Machine-learning estimates.

| crystal | space group | system | functional | result |
|---|---|---|---|---|
| HgNp9MgTeSe16 | C2 | for T = 300 K | ML-r²SCAN+rVV10 | isotopically pure lattice thermal conductivity 1.09 W/(m K) |
| Cd7Ge6Sb4P10 | C2 | - | ML-r2SCAN | mean lattice thermal conductivity with one isotope of each element at 300 K by the Boltzmann equation in r2SCAN 3.6 W/(m K) |
| Fe4NbPa3Ba16O32 | Cmmm | for T = 300 K | ML-r²SCAN+U | isotopically pure lattice thermal conductivity 1.60 W/(m K) |
| ScSb3Se6 | P21/m | - | ML-r²SCAN+rVV10 | mean lattice thermal conductivity with one isotope of each element at 300 K by the Boltzmann equation in r2SCAN 0.98 W/(m K) |
| PtMnRb4Se2S2 | P-1 | - | ML-r²SCAN+rVV10 | mean lattice thermal conductivity with one isotope of each element at 300 K by the Boltzmann equation in r2SCAN 0.60 W/(m K) |
| CaGeAs2 | I-42d | temperature: 300 | ML-r²SCAN+rVV10 | mean lattice thermal conductivity with one isotope of each element at 300 K by the Boltzmann equation in r2SCAN 0.95 W/(m K) |
| SiO | C2221 | temperature: 300 | ML-r2SCAN | mean lattice thermal conductivity with one isotope of each element at 300 K by the Boltzmann equation in r2SCAN 9.6 W/(m K) |
| ErNaO2 | R-3m | - | ML-r2SCAN | mean lattice thermal conductivity with one isotope of each element at 300 K by the Boltzmann equation in r2SCAN 9.5 W/(m K) |
| HfFeBiO6 | P312 | for T = 300 K | ML-r²SCAN+U | isotopically pure lattice thermal conductivity 7.2 W/(m K) |
| HfGeSe3 | P-31m | for T = 300 K | ML-r²SCAN+rVV10 | isotopically pure lattice thermal conductivity 3.07 W/(m K) |
| ordered NaBr0.2Cl0.8 | R-3m | for T = 300 K | ML-r2SCAN | isotopically pure lattice thermal conductivity 1.71 W/(m K) |
| KRaAlP2 | P2/m | temperature: 300 | ML-r2SCAN | mean lattice thermal conductivity with one isotope of each element at 300 K by the Boltzmann equation in r2SCAN 1.87 W/(m K) |
| Ga2Se4S | C2221 | for T = 300 K | ML-r²SCAN+rVV10 | isotopically pure lattice thermal conductivity 4.1 W/(m K) |
| VTl4TiScO8 | P3m1 | for T = 300 K | ML-r2SCAN | isotopically pure lattice thermal conductivity 0.97 W/(m K) |
| ordered Mg2Ge0.5Si0.5 | C2/c | for T = 300 K | ML-r2SCAN | isotopically pure lattice thermal conductivity 4.1 W/(m K) |
| CoSeO4·5H2O | P-1 | for T = 300 K | ML-r²SCAN+U | isotopically pure lattice thermal conductivity 2.29 W/(m K) |
| Ga2ZnGeP4 | I-42m | - | ML-r2SCAN | mean lattice thermal conductivity with one isotope of each element at 300 K by the Boltzmann equation in r2SCAN 59 W/(m K) |
| Cr2ZrBaTe6 | Pcca | - | ML-r²SCAN+rVV10 | mean lattice thermal conductivity with one isotope of each element at 300 K by the Boltzmann equation in r2SCAN 1.35 W/(m K) |
| Al2Te2S | Cc | for T = 300 K | ML-r²SCAN+rVV10 | isotopically pure lattice thermal conductivity 4.4 W/(m K) |
| YBaBO4 | P21/m | temperature: 300 | ML-r2SCAN | mean lattice thermal conductivity with one isotope of each element at 300 K by the Boltzmann equation in r2SCAN 2.50 W/(m K) |
| OsFeP4 | P2/m | for T = 300 K | ML-r2SCAN | isotopically pure lattice thermal conductivity 43 W/(m K) |
| BaSrAl4Se8 | Cccm | at 300 K | ML-r²SCAN+rVV10 | isotopically pure lattice thermal conductivity 1.52 W/(m K) |
| GaAgI4 | I-4 | for T = 300 K | ML-r²SCAN+rVV10 | isotopically pure lattice thermal conductivity 0.39 W/(m K) |
| HfGe7O16 | Cmmm | - | ML-r2SCAN | mean lattice thermal conductivity with one isotope of each element at 300 K by the Boltzmann equation in r2SCAN 23.5 W/(m K) |
| ZnMg15O16 | R3m | temperature: 300 | ML-r2SCAN | mean lattice thermal conductivity with one isotope of each element at 300 K by the Boltzmann equation in r2SCAN 30.9 W/(m K) |
| PbSr3S4 | R3 | for T = 300 K | ML-r²SCAN+rVV10 | isotopically pure lattice thermal conductivity 1.87 W/(m K) |
| FeMg2SO6 | P41212 | for T = 300 K | ML-r²SCAN+U | isotopically pure lattice thermal conductivity 8.0 W/(m K) |
| Zr2HfBa12As12 | P-3m1 | - | ML-r2SCAN | mean lattice thermal conductivity with one isotope of each element at 300 K by the Boltzmann equation in r2SCAN 1.03 W/(m K) |
| Sr5ZnS6 | P21 | for T = 300 K | ML-r²SCAN+rVV10 | isotopically pure lattice thermal conductivity 2.49 W/(m K) |
| BiCl2 | P42/ncm | - | ML-r2SCAN | mean lattice thermal conductivity with one isotope of each element at 300 K by the Boltzmann equation in r2SCAN 0.80 W/(m K) |
| Ca3BiAs | Pnma | at 300 K | ML-r²SCAN+rVV10 | isotopically pure lattice thermal conductivity 0.95 W/(m K) |
| SnCaTeO6 | P312 | for T = 300 K | ML-r2SCAN | isotopically pure lattice thermal conductivity 10.3 W/(m K) |